Machine-learning estimates for known or invented materials (not first-principles results):

We ran ML-r2SCAN on Ag<sub>2</sub>Rh<sub>2</sub>TiS<sub>6</sub> (silver rhodium titanium sulfide) (P-31m) and found that its vibrational free energy (50 K) is 39 meV/atom. When InCoSeO6 (P312) is calculated with ML-r²SCAN+U, the vibrational free energy (50 K) is 82 meV/atom. We ran ML-r²SCAN+rVV10 on Rb6CoSe4 (P63mc) and found that its vibrational free energy (50 K) is 15 meV/atom. We ran ML-r²SCAN+rVV10 on SrIn4AlSe8 (P-42m) and found that its vibrational free energy (50 K) is 23 meV/atom.